Within ML-r2SCAN+rVV10, amorphous Ga12P8Sb15Se65 (remark: a learned potential made the glass) is found to have an average nearest-neighbor bond length of 2.481 angstrom.

Within ML-r2SCAN+rVV10, amorphous Lu0.56Ta0.44O1.94 (remark: a learned potential made the glass) is found to have an average nearest-neighbor bond length of 2.136 angstrom.

Within ML-r2SCAN+rVV10, amorphous Al85La8Nb7 oxide (remark: a learned potential made the glass) is found to have an average nearest-neighbor bond length of 1.912 angstrom.

Within ML-r²SCAN, amorphous La19Nb14Ti67 (remark: a learned potential made the glass) is found to have an average nearest-neighbor bond length of 3.086 angstrom.

amorphous Ni40P25B35 was studied in ML-r²SCAN (remark: a learned potential made the glass), where its average nearest-neighbor bond length equals 2.249 angstrom.

amorphous As54Sb8Te38 was studied in ML-r2SCAN+rVV10 (remark: a learned potential made the glass), where its average nearest-neighbor bond length equals 2.636 angstrom.

Within ML-r2SCAN+rVV10, amorphous Zn57Mg29Si14 oxide (remark: a learned potential made the glass) is found to have an average nearest-neighbor bond length of 1.947 angstrom.

Within ML-r2SCAN+rVV10, amorphous As44La20Se36 (remark: a learned potential made the glass) is found to have an average nearest-neighbor bond length of 2.624 angstrom.

Within ML-r2SCAN+rVV10, amorphous Si0.89Zr0.06B0.05O1.975 (remark: a learned potential made the glass) is found to have an average nearest-neighbor bond length of 1.634 angstrom.

amorphous Te0.5Ge0.3In0.2 was studied in ML-r2SCAN+rVV10 (remark: a learned potential made the glass), where its average nearest-neighbor bond length equals 2.788 angstrom.

Within ML-r2SCAN+rVV10, amorphous Al0.82Na0.18O1.32 (remark: a learned potential made the glass) is found to have an average nearest-neighbor bond length of 1.933 angstrom.

Within ML-r2SCAN+rVV10, amorphous Ge39Sb5Se56 (remark: a learned potential made the glass) is found to have an average nearest-neighbor bond length of 2.470 angstrom.

amorphous Bi78Si22 oxide was studied in ML-r2SCAN+rVV10 (remark: a learned potential made the glass), where its average nearest-neighbor bond length equals 2.176 angstrom.

Within ML-r2SCAN+rVV10, amorphous Sn0.68Zn0.18In0.08Hf0.06O1.78 (remark: a learned potential made the glass) is found to have an average nearest-neighbor bond length of 2.067 angstrom.

amorphous B33Co41Fe26 was studied in ML-r²SCAN (remark: a learned potential made the glass), where its average nearest-neighbor bond length equals 2.358 angstrom.

amorphous Sn0.77Ge0.16Zn0.07O1.93 was studied in ML-r2SCAN+rVV10 (remark: a learned potential made the glass), where its average nearest-neighbor bond length equals 2.031 angstrom.

amorphous W64Ba17Ti19 was studied in ML-r²SCAN (remark: a learned potential made the glass), where its average nearest-neighbor bond length equals 3.091 angstrom.

Within ML-r2SCAN+rVV10, amorphous Te0.8Zn0.12Si0.04Hf0.04O1.88 (remark: a learned potential made the glass) is found to have an average nearest-neighbor bond length of 1.960 angstrom.

amorphous B49Co38Nb13 was studied in ML-r²SCAN (remark: a learned potential made the glass), where its average nearest-neighbor bond length equals 2.321 angstrom.

amorphous Sn0.41B0.31Mg0.24In0.04O1.585 was studied in ML-r2SCAN+rVV10 (remark: a learned potential made the glass), where its average nearest-neighbor bond length equals 1.935 angstrom.

Within ML-r2SCAN+rVV10, amorphous B76Lu24 oxynitride with 35% N (remark: a learned potential made the glass) is found to have an average nearest-neighbor bond length of 1.772 angstrom.

amorphous B5Mo10Ni53Si32 was studied in ML-r²SCAN (remark: a learned potential made the glass), where its average nearest-neighbor bond length equals 2.504 angstrom.

Within ML-r2SCAN+rVV10, amorphous Hf0.69Sr0.18B0.13OxNy (N/(N+O) = 0.35) (remark: a learned potential made the glass) is found to have an average nearest-neighbor bond length of 2.186 angstrom.

amorphous Al62Nb38 oxide was studied in ML-r2SCAN+rVV10 (remark: a learned potential made the glass), where its average nearest-neighbor bond length equals 1.883 angstrom.